Neural-network predictions for known or invented materials (not simulated directly)

formula, space group, case, method, remark, result
non-crystalline SiO2-Lu2O3-ZrO2 (molar ratio 64.2:25.8:10.1), -, -, ML-DFT-r2SCAN, a learned potential made the glass, low-frequency dielectric constant 9.2
monolayer BiOBr on NiSi2(111), -, -, ML-r2SCAN+rVV10 with HSE06 band edges, this method failed a lab check, electron injection barrier -0.22 eV
In1 S4 Si1 W1, I-4, V_S, ML-DD-RSH-CAM, further charges may be stable, (0/1−) acceptor level above the valence band 1.52 eV
Li6ZnO4, Cmcm, "(001) surface, from the bulk band edges", ML-DFT-HSE06, -, valence band maximum below the vacuum level 5.23 eV
As1 O3 Rb1 Sr1, P2_13, -, ML-r2SCAN+rVV10, -, static εr 7.8
Ca1 Si1 Sr1, Pnma, "Sn_Si, under the most favorable growth conditions for the defect", ML-r2SCAN with HSE06 band edges, further charges may be stable, defect formation enthalpy with the Fermi energy at midgap 0.11 eV
CsHgCl3, P32, "(11-28) surface, from the bulk band edges", ML-r2SCAN+rVV10, -, valence band maximum below the vacuum level 6.64 eV
"junction between Zn0.125Cd0.875S0.875Te0.125 and InGaAs (81.25% In), strained to InP (110)", -, -, ML-HSE06 + spin-orbit coupling, this method failed a lab check, ΔEv (Zn0.125Cd0.875S0.875Te0.125 relative to In0.8125Ga0.1875As) -1.08 eV
amorphous Al42Ga37Mg21 oxide, -, -, ML-r2SCAN with HSE06's shift, a learned potential made the glass; this method failed a lab check, estimated Tauc optical gap 4.11 eV
"junction between K0.5Na0.5NbO3 and K0.5Ag0.5Ta0.25Nb0.75O3, strained to K0.5Na0.5NbO3 (001)", -, -, an ML model of a dielectric-dependent hybrid + spin-orbit coupling, this method failed a lab check, ΔEv (K0.5Na0.5NbO3 relative to K0.5Ag0.5Ta0.25Nb0.75O3) -0.28 eV
CsCd2I5, P21/m, -, ML-DFT-r2SCAN, -, ion-clamped dielectric constant 3.93
Ac2 Hf2 O7, Fd-3m, "(100) surface, from the bulk band edges", ML-DFT-HSE06, -, valence band maximum below the vacuum level 5.31 eV
cubic InSb(110)/cubic ZnAl2O4(110) junction, -, -, ML-r2SCAN+rVV10 with HSE06 band edges, -, ΔEv (InSb relative to ZnAl2O4) 3.46 eV
Mg35 O36 P1, P3m1, -, ML-DFT-r2SCAN, -, E_f -2.89 eV/atom
Ba1 C1 O4 Pb1, P2_12_12_1, -, ML-DFT-r2SCAN, -, ion-clamped dielectric constant 3.69
CsKSb2O4, C2, "(001) surface, from the bulk band edges", ML-DFT-r2SCAN, -, valence band maximum below the vacuum level 3.80 eV